Within ML-r²SCAN with HSE06 band edges, the point defect H<sub>i</sub> in Al<sub>3</sub>In<sub>2</sub>Ga<sub>3</sub>N<sub>8</sub> (P-1) (at the defect's most favorable μ limit) (remark: further charges may be stable) is found to have a defect formation energy with E<sub>F</sub> halfway between the VBM and CBM of 1.09 eV.
Within ML-r²SCAN with HSE06 band edges, the point defect v<sub>Ni</sub> in Ni<sub>2</sub>PbO<sub>4</sub> (P1) (at the defect's most favorable μ limit) (remark: further charges may be stable) is found to have a defect formation energy with E<sub>F</sub> halfway between the VBM and CBM of 2.30 eV.